Estimates, from a fitted model

# ML-estimated mean atomic volume [Å³]; ML-estimated heat of formation [eV/atom]
K0.4Cs1.6BiIWO8: 18.17, -1.66
NaGa5H5: 14.89, -0.09
SrP2WO8: 13.29, -2.64
Ba3Si2Ir4: 23.6, -0.66
HfCoNi: 13.80, -0.44
GaSiH2Cl3: 21.8, -0.86
KBAsP2HO9: 12.53, -2.20
SrZn2C2O6Cl2: 15.51, -1.98
Li3SrBiV4O14: 13.33, -2.43
Ca2Zn7F18: 12.12, -3.00
K11O3: 47.7, -0.75
YNi3B2 (P6/mmm): 11.35, -0.53
TbFe2BrO4: 14.59, -2.28
H2Pb2Ge2O7: 13.63, -1.52
CuSn4: 23.6, -0.04
LiPrPb: 26.0, -0.66
KPPdS4: 25.7, -0.74
NaReI4O2: 31.7, -0.88
SrHf(PO4)2 (C2/m): 13.50, -3.18
RuW2C10Cl2O10: 18.28, -0.75
KTeH6O6F (R3): 10.70, -1.30
TiAs2H18C6O2F4: 10.10, -0.65
CuBRh3: 12.06, -0.22
Rb2B5AuO11: 13.78, -2.25
Tl2PtI6: 36.7, -0.42
La3BMoO9: 13.60, -3.20
LiZnGaF6: 10.88, -2.94
KSmSiSe4: 28.3, -1.43
Ba2Ni2BrF7: 15.90, -3.03
Tl2Ni3S4: 19.57, -0.43
Cr0.6Al1.4CuS4: 17.35, -1.00
K2Si5FeH2N6O2: 12.51, -1.40